| Compound | Space group | System | Method | Remark | Result |
|---|---|---|---|---|---|
| monoclinic Ga₂SeS₂ | Cc | - | ML-HSE06 | - | predicted E_gap 2.7 eV |
| GaN–Mg₀.₁₈₇₅Cd₀.₁₂₅Zn₀.₆₈₇₅O heterointerface grown on AlN(0001) | - | - | ML-HSE06 with spin–orbit coupling | this method failed a lab check | conduction band offset of Mg₀.₁₈₇₅Cd₀.₁₂₅Zn₀.₆₈₇₅O with respect to GaN -0.5 eV |
| orthorhombic CoFeTaTiAs₂ | Pmn2₁ | - | ML-r2SCAN | - | bulk modulus K 195 GPa |
| triclinic C₈H₂₀N₆NiS₂ | P1̄ | - | ML-r2SCAN+rVV10 | - | modulus of elasticity in shear 6 GPa |
| Ca2P2S6 | P21/c | S vacancy, in the growth that favours it most | ML-r2SCAN with HSE06 band edges | further charges may be stable | formation energy (E_F = E_g/2) 0.7 eV |
| Rb7AlTe12 | Cmcm | Te migration by the interstitial mechanism, path: the easiest | ML-r2SCAN+rVV10 on a learned potential's paths | - | E_m 0.4 eV |
| In₀.₅Ga₀.₅As₀.₉₃₇₅P₀.₀₆₂₅–In₀.₃₁₂₅Al₀.₅₆₂₅Ga₀.₁₂₅P heterointerface grown on In₀.₅Al₀.₅P(001) | - | - | ML-HSE06 with spin–orbit coupling | this method failed a lab check | valence band offset of In₀.₅Ga₀.₅As₀.₉₃₇₅P₀.₀₆₂₅ with respect to In₀.₃₁₂₅Al₀.₅₆₂₅Ga₀.₁₂₅P 0.8 eV |
| 86.5Ta₂O₅·5.8Al₂O₃·7.7HfO₂ glass | - | - | ML-r2SCAN with HSE06's shift | a learned potential made the glass; this method failed a lab check | predicted optical band gap (Tauc) 4.7 eV |
| amorphous Si33H37N30 at 2.307 g/cm³ | - | - | ML-r2SCAN+rVV10 | a learned potential made the glass | Young modulus 108 GPa |
| Th2AlC2 | I4/mmm | - | ML-r2SCAN+rVV10 | - | E_f -0.4 eV per atom |
| MgNi4Se5 | F-43m | - | ML-r2SCAN+rVV10 | - | bulk modulus K 79 GPa |
| (100)-oriented orthorhombic Mg₂TeS₄ surface | Fdd2 | - | ML-r2SCAN | - | IP 5.7 eV |
| cubic ScPtSb (110) covered by cubic Ge (110), lattice match 2 | - | - | ML-r2SCAN+rVV10 | this method failed a lab check | interfacial work of separation 1.8 J m-2 |
| trigonal Sn₂NiGa | P3̄m1 | - | ML-r2SCAN | - | modulus of elasticity in shear 36 GPa |
| film of Ru (0001) on KCl (110) | - | - | ML-r2SCAN+rVV10 with HSE06 band edges | - | φ_Bn 2.5 eV |
| triclinic YbAg₃Te₃ | P1 | - | ML-HSE06 | - | predicted E_gap 0.1 eV |